README: all listed values are machine-learned estimates of what the stated method would give and should not be cited as calculations or measurements. Some random noise has been added.

We consider Mo(110) on matlockite-type LaOCl(001) with a sheet density of 8.3e14 S atoms per cm² trapped beneath the film (remark: this method failed a lab check: a work of adhesion's change between two substrates), for which the ML-r²SCAN+rVV10 relaxed work of adhesion is 0.4 J/m2.
Estimated work of adhesion (energy per area to part the interface into relaxed surfaces, leaving the impurity where the energy is lower) for La(111) on rock salt-type TaC(110) with S at a coverage of 3/4 ML where the two meet (remark: not checked against measurements) (ML-r2SCAN): about 3.5 J/m2.
At the ML-HSE06 level, the E_bind for neutral defects (positive = bound) for La on Si's site next to Sn on Si's site in 4H-SiC (P63mc) is 0.16 eV.
Turning to a monovacancy with four B substituted in its first shell in diamond cubic Si (Fd-3m) after capturing an extra Co atom between lattice sites, the ML-HSE06 interstitial binding energy (relative to the existing neutral cluster and a distant neutral interstitial, positive if bound) amounts to 1.8 eV.
